Predictions of a model fitted to DFT for materials that may not exist (not first-principles results)

formula  symmetry  case  method  remark  transition level above valence band (+1/0) [eV]
dizinc stannate  #74  Sn-site As  ML-r2SCAN with HSE06 band edges  further charges may be stable  2.72
CaSnO3  Pnma  N on Sn's site  ML-HSE06  further charges may be stable  2.28
magnesium silicon nitride  #64  N vacancy defect  ML-HSE06  further charges may be stable  3.58
Zn4TeSe3  P-43m  Al on Zn's site  ML-HSE06  further charges may be stable  2.11
In3AlSb4  I-42m  Mn on Al's site  ML-HSE06  further charges may be stable  0.01
Zn$_{16}$Al$_{16}$O$_{15}$N$_{16}$Se  #8  interstitial O  ML-r2SCAN with HSE06 band edges  further charges may be stable  0.77
digallium triselenide  #9  Se-site F  ML-r2SCAN with HSE06 band edges  further charges may be stable  1.28
SrMg$_{2}$S$_{3}$  #164  Mg-site Sc  ML-DD-RSH-CAM  further charges may be stable  3.44
InGa3N4  P-43m  Mg on Ga's site  ML-HSE06  further charges may be stable  0.01
Ca$_{4}$GeP$_{4}$  #137  Ge-site Al  ML-HSE06  further charges may be stable  0.10
lutetium vanadate  #88  O-site Cl  ML-r2SCAN with HSE06 band edges  further charges may be stable  2.69
strontium carbodiimide  #166  interstitial N  ML-r2SCAN with HSE06 band edges  further charges may be stable  1.07
zinc zirconate  #162  O-site Cl  ML-r2SCAN with HSE06 band edges  further charges may be stable  4.57
takedaite (tricalcium diborate)  -  B-site Bi  ML-HSE06  further charges may be stable  1.78
LiLuTe$_{2}$  #122  antisite Te on the Lu sublattice  ML-HSE06  further charges may be stable  0.83
CdAlAsSe  #160  Cd-site In  ML-r2SCAN+rVV10 with HSE06 band edges  further charges may be stable  2.00
carborundum  #186  C-site As  ML-HSE06  further charges may be stable  2.91
lithium tungsten oxide  #156  O vacancy defect  ML-r2SCAN with HSE06 band edges  further charges may be stable  3.72
YAsS$_{3}$  #62  antisite As on the S sublattice  ML-r2SCAN+rVV10 with HSE06 band edges  further charges may be stable  0.79
gallium trifluoride  #167  interstitial H atom  ML-r2SCAN with HSE06 band edges  further charges may be stable  6.47
In5GaS9  P-1  As on S's site  ML-r2SCAN with HSE06 band edges  further charges may be stable  0.81
Cs$_{2}$LaUSe$_{4}$  #10  Se-site I  ML-HSE06  further charges may be stable  1.07
Cu$_{6}$Zn$_{3}$Sn$_{3}$Te$_{4}$S$_{8}$  #2  Zn-site Al  ML-DD-RSH-CAM  further charges may be stable  0.98
zinc silicon diphosphide  #122  Si vacancy defect  ML-r2SCAN with HSE06 band edges  further charges may be stable  0.78
BaCuScS$_{3}$  #63  Cu-site Y  ML-r2SCAN with HSE06 band edges  further charges may be stable  1.78
MgBe$_{3}$O$_{4}$  #8  interstitial Be  ML-r2SCAN with HSE06 band edges  further charges may be stable  5.98
SrCaP$_{2}$O$_{7}$  #2  O-site C  ML-r2SCAN with HSE06 band edges  further charges may be stable  3.16
cobalt triphosphide skutterudite  -  P-site Se  ML-HSE06  further charges may be stable  0.16
NaAc$_{2}$AgO$_{4}$  #194  antisite Ag on the Ac sublattice  ML-r2SCAN with HSE06 band edges  further charges may be stable  0.76
antimony(III) sulfide  #2  S-site Br  ML-DD-RSH-CAM  further charges may be stable  1.84
copper cadmium germanium selenide  #121  Cd-site Tm  ML-r2SCAN with HSE06 band edges  further charges may be stable; 4f levels left out  0.85